Pnma IrGe(001) on P63/mmc Ru(10-11); ML-r2SCAN+rVV10; work function of IrGe minus that of Ru: -0.36 eV
Fm-3m LaSb(100) on Fm-3m GdSb(100); ML-r2SCAN+rVV10; work function of LaSb minus that of GdSb: -0.19 eV
P-6m2 WN(10-10) on Cmcm VB(010); ML-r2SCAN+rVV10; work function of WN minus that of VB: 1.22 eV
P4/nmm TaMoN(001) on Pm-3m LuMg(110); ML-r2SCAN+rVV10; work function of TaMoN minus that of LuMg: -1.17 eV